About these data: all values are estimated by a machine-learned model of the named method and are neither calculated nor measured. Some random noise has been added.

In ML-predicted DFT (r2SCAN), the interface segregation energy (lowest-energy interface site minus semiconductor bulk site) associated with an interstitial Cu atom at the boundary between SiGe(110) and a film of C₄₉-TiSi₂ (C49) (remark: an idealized interface) is -1.4 eV.
In the ML-predicted hybrid DFT (HSE06) description of a pair made of a Pd dopant on a B site and a N vacancy defect in zinc-blende BN, the binding energy (positive if they attract) (between neutral defects) is about 6.3 eV.
Evaluating the interfacial work of separation for Pt(111) on A-type sesquioxide-type La₂O₃(0001) with B at a dose of 5.3e14 cm^-2 trapped beneath the film (remark: not checked against measurements) with ML-predicted DFT (r2SCAN) gives about 1.6 J m⁻².
In ML-predicted DFT (r2SCAN), the dopant segregation energy (best interface site relative to the semiconductor interior, negative if the interface is preferred) associated with the ScGe/Ge(001) heterointerface hosting one Mn atom in an interstitial position (remark: an idealized interface) is -2.4 eV.
Question: For the Cu(111)/tugarinovite-type MoO₂(100) boundary decorated with Cl at 0.47 monolayer coverage (remark: this method has passed no lab check, and failed one on pairs that react), what is the work of separation (relaxed, with the impurity staying on whichever surface gives the lower energy) in ML-predicted r2SCAN+rVV10? Answer: 0.8 J m⁻².
ML-predicted DFT (r2SCAN) segregation energy (energy change on moving the dopant from inside the semiconductor to its most stable interface site) for a single Co interstitial at the boundary between Si(001) and a film of Sc₅Sn₃ (relaxed from COD 8104090) (remark: an idealized interface): -1.5 eV.
With ML-predicted hybrid DFT (HSE06), the capture energy (drop in energy on adding one neutral interstitial to the neutral cluster) for the complex formed when the Mo_i defect joins a monovacancy with one C substituted in its first shell in silicon is 3.8 eV.
The ML-predicted DFT (r2SCAN) value of the film-substrate work of separation (including relaxation, with the impurity remaining on the surface where it is more stable) for the CuAu(101)/α-MoB-type MoB(112) junction incorporating Cl impurities at 5.2e14 cm⁻² (remark: not checked against measurements) is 0.1 J m⁻².
Question: For a film of Sn(100) on Sc-terminated aluminium diboride-type ScB₂(0001) with 4.5e14 atoms/cm² of O at the interface (remark: not checked against measurements), what is the interfacial work of separation in ML-predicted DFT (r2SCAN)? Answer: about 1.2 J m⁻².
For the Au(111)/O-terminated delafossite-type PtCoO₂(0001) interface with 4.2 H atoms per square nanometre (remark: this method has passed no lab check, and failed one on pairs that react), the relaxed separation work (lower of the values for leaving the impurity on the film or on the substrate) at the ML-predicted r2SCAN+rVV10 level of theory is 0.5 J m⁻².
The table lists the ML-predicted hybrid DFT (HSE06) trap binding energy (last interstitial only, all species neutral, positive if trapped) for an extra Zr atom between lattice sites attached to a vacancy decorated with one N on adjacent substitutional sites in diamond cubic Si (Fd-3m) as about 4.1 eV.
Within ML-predicted hybrid DFT (HSE06), the binding energy (positive if they attract) (between neutral defects) for Ca replacing Cu complexed with an O-site vacancy in cuprite (cuprous oxide) comes to -0.14 eV.
The ML-predicted hybrid DFT (HSE06) result for the complex binding energy (neutral pair from neutral constituents, > 0 is attractive) of a sodium interstitial defect adjacent to silicon-site niobium in zinc-blende SiGe (ordered alloy phase) is 1.44 eV.
